Learned estimates of DFT results for possibly hypothetical materials.

Q: What does ML-r2SCAN meta-GGA give for a (110)-oriented SrSb2O4 surface [P42/mbc]?
A: The ionization potential is 5.57 eV.

Q: What does an ML model of a dielectric-dependent hybrid with spin–orbit coupling give for the junction between KTaxSb1−xO3 (x = 0.25) and LaGaO3, pseudomorphic on YInO3(001) (remark: this method failed a lab check)?
A: The hole barrier from the first layer into the second is -0.47 eV.

Q: What does ML-r2SCAN+rVV10 give for amorphous C30Si6Se46S18 (remark: a learned potential made the glass)?
A: The Young's modulus is 14.8 GPa.

Task: estimate the ML-r2SCAN meta-GGA result for a Hf contact to BeTe(001).
Answer: interface energy 0.31 J/m²

Q: What does ML-r2SCAN+rVV10 give for CuTe [P3]?
A: The estimated band gap is 0.00 eV.

Q: What does ML-HSE06 hybrid DFT give for ScNbNiPbO6 [P21]?
A: The estimated band gap is 3.92 eV.

Q: What does ML-r2SCAN+U on a learned potential's paths give for Sn vacancy (V(Sn)) diffusion in Sn2Mn(PO4)2 [P21/c] (ion charge: 2, path: the easiest)?
A: The migration barrier is 1.46 eV.

Task: estimate the ML-DD-r2SCANH with spin-orbit coupling result for Mg4ZnSe5 [I-4m2].
Answer: estimated band gap 3.99 eV

Task: estimate the ML-r2SCAN+rVV10 result for Cs3K2AuAs2 [R-3m].
Answer: hole mass 1.50 m_e

Task: estimate the ML-r2SCAN meta-GGA result for a (001)-oriented LaFeGeO5 surface [Pmma].
Answer: ionization potential 5.77 eV

Task: estimate the ML-r2SCAN meta-GGA result for a dilute Pt solute in body-centered tetragonal In.
Answer: heat of solution from its element -0.41 eV

Task: estimate the ML model of a dielectric-dependent hybrid with spin–orbit coupling result for the junction between BaxPb1−xTiO3 (x = 0.5) and BaxPb1−xSnO3 (x = 0.5), pseudomorphic on BaZr0.25Ti0.75O3(001) (remark: this method failed a lab check).
Answer: electron barrier from the first layer into the second -0.25 eV

Task: estimate the ML-r2SCAN+rVV10 result for K2S(111) [Fm-3m] on Te(10-10) [P3121] (remark: this method failed a lab check).
Answer: work of separation 0.31 J/m²

Task: estimate the ML model of a learned potential result for amorphous Ge30Si12Sb4Se51Te3.
Answer: density 4.25 g/cm³

Q: What does ML-r2SCAN+rVV10 give for Li3Ho3Al2Te11 [P1]?
A: The mean lattice thermal conductivity with one isotope of each element at 300 K by the Boltzmann equation in r2SCAN is 0.78 W/(m K).

Task: estimate the ML-r2SCAN meta-GGA result for Cu3Al on a-Al2O3, with 2 O/nm² at the interface (remark: a learned potential made the glass).
Answer: unrelaxed work of separation 2.20 J/m²

Task: estimate the ML-r2SCAN meta-GGA result for the (100) surface of RbAg2F7 [C2/c].
Answer: ionization potential 8.57 eV

Task: estimate the ML-r2SCAN meta-GGA result for the (001) surface of Zr2O2SeS [P21].
Answer: surface energy 0.69 J/m²

Q: What does ML-r2SCAN+rVV10 give for SiAuSF5 [P21]?
A: The hole mass is 4.3 m_e.

Q: What does ML-r2SCAN meta-GGA give for Fe3CoAs4 [Pm]?
A: The plasma frequency is 1.78 eV.

Q: What does ML-r2SCAN+rVV10 with HSE06 band edges give for P2/c MgWO4(010) on I-42d CuInS2(110)?
A: The valence offset (film less substrate) is -2.73 eV.

Task: estimate the ML-HSE06 hybrid DFT result for Cr3Mo2O15 [R3m].
Answer: estimated band gap 2.97 eV

Task: estimate the ML-HSE06 hybrid DFT result for a Pt antisite on the Sc site (Pt(Sc)) in Pt2BiScO6 [P21/c] (remark: further charges may be stable).
Answer: transition level above valence band (0/-1) 0.65 eV

Q: What does an ML model of a dielectric-dependent hybrid with spin–orbit coupling give for the junction between NaTaO3 and SrHfO3, pseudomorphic on PbZrO3(001) (remark: this method failed a lab check)?
A: The electron barrier from the first layer into the second is 2.06 eV.

Q: What does ML-r2SCAN+rVV10 with HSE06 band edges give for GaS(0001) [P63/mmc]/BaCu2O2(112) [I41/amd]?
A: The valence offset (film less substrate) is -0.96 eV.

Task: estimate the ML-RPBE result for the (107) surface of Mn2AlSi [I4/mmm].
Answer: adsorption energy of N by RPBE -0.48 eV

Task: estimate the ML-DD-RSH-CAM result for BeGaSiN3 [I-42d].
Answer: estimated band gap 5.83 eV

Task: estimate the ML-r2SCAN+rVV10 result for Ba3P2O8(0001) [R-3m] on InP(110) [F-43m] (remark: this method failed a lab check).
Answer: work of separation 0.26 J/m²

Q: What does ML-r2SCAN meta-GGA give for LiRhZn2 [Fm-3m]?
A: The estimated band gap is 0.00 eV.

Q: What does ML-r2SCAN+rVV10 give for hexagonal antiperovskite Ba3BiN (remark: without LO-TO splitting)?
A: The top optical phonon is 448 cm⁻¹.

Q: What does ML-r2SCAN+rVV10 give for Pd2Si(10-10) [P-62m] on Pt2Ge(10-11) [P-62m] (remark: this method failed a lab check)?
A: The work of separation is 3.16 J/m².

Task: estimate the ML-r2SCAN meta-GGA result for a (001)-oriented Rb3Dy3MoWS10 surface [P-1] (remark: 4f levels left out).
Answer: ionization potential 1.92 eV